# Estimates from a network trained on simulations for known or invented materials

MgS/ZnSe0.625S0.375 heterostructure, pseudomorphic on GaAs(001) by ML-HSE06 + spin-orbit coupling (remark: this method failed a lab check) => valence band step from ZnS0.375Se0.625 to MgS -1.55 eV
Na3ZnH4NF2 (P-6c2, hexagonal) by ML-r2SCAN meta-GGA => hole mass 4.5 m_e